The numbers that follow are not calculations or measurements: all are machine-learned estimates of what the specified method would give. Some random noise has been added.

For an Ag-on-Ge substitution complexed with an interstitial N atom in zinc blende SiGe (No. 216, compositionally ordered alloy), ML-estimated HSE06 gives the binding energy (neutral pair from neutral constituents, positive = bound) as 1.7 eV.
ML-estimated HSE06 puts the neutral-interstitial binding energy for one O atom in an interstitial position added to a monovacancy with four S substituted in its first shell in diamond cubic Si (Fd-3m) at about 1.01 eV.
Applied to the Y_Si–Na_i center in zinc blende Si0.5Ge0.5 (compositionally ordered alloy), ML-estimated HSE06 gives the binding energy of the complex for neutral defects (energy cost of separating the pair) as 2.0 eV.
Checked the ML-estimated HSE06 binding energy (neutral pair from neutral constituents, positive = bound) for H replacing Si paired with Au at an interstitial site in zinc-blende Si0.5Ge0.5 (atomically ordered alloy) and got 3.1 eV.
ML-estimated HSE06 puts the binding energy for neutral defects (isolated defects minus complex) for a substitutional Hf impurity adjacent to a substitutional Re impurity (Hf$_{Si}$–Re$_{Si}$) in Si at about 1.9 eV.
Note that the ML-estimated HSE06 binding energy of the complex (neutral defects, positive if bound) for the complex formed by a beryllium-for-germanium substitution and a platinum-for-silicon substitution (Be_Ge–Pt_Si) in zinc-blende Si0.5Ge0.5 (No. 216, alloy with ordered site occupancy) is 0.7 eV.
The complex binding energy (energy cost of separating the pair) for neutral defects that ML-estimated HSE06 assigns to Be on Si's site next to interstitial Cr in diamond cubic Si (Fd-3m) is 2.37 eV.
Within ML-estimated HSE06, the binding energy of the complex for neutral pair from neutral constituents (positive = bound) for the Au-Pd pair (Au_{Ge}–Pd_{Ge}) in zinc blende Si0.5Ge0.5 (F-43m, cubic, alloy with ordered site occupancy) comes to 0.4 eV.
With ML-estimated HSE06, the total neutral-cluster binding energy for a single P2S2V defect in germanium is about 7.51 eV.
Using ML-estimated HSE06, we find that the binding energy (positive if they attract) (between neutral defects) for the Ru_{Si}–F_{i} pair in zinc blende Si0.5Ge0.5 (F-43m, alloy in an ordered configuration) is 1.2 eV.
The binding energy (positive if they attract) (between neutral defects) that ML-estimated HSE06 assigns to interstitial C next to interstitial Zr in zinc-blende SiGe (F-43m, an ordered alloy) is about 1.78 eV.
Turning to the F_i–Ta_Si pair in diamond cubic Si, the ML-estimated HSE06 complex binding energy (positive = bound) for neutral defects amounts to 2.0 eV.
In this work, the binding energy of the complex (neutral pair from neutral constituents, positive means attraction) for a gallium–yttrium defect pair (Ga_{Si}–Y_{Si}) in zinc-blende Si0.5Ge0.5 (F-43m, cubic, ordered alloy structure) at the ML-estimated HSE06 level is about 0.7 eV.
For a pair made of a Sc atom occupying a Ge lattice site and the W interstitial in zinc-blende SiGe (No. 216, ordered arrangement of the alloy atoms), ML-estimated HSE06 gives the binding energy Eb for neutral defects (> 0 is attractive) as 1.5 eV.
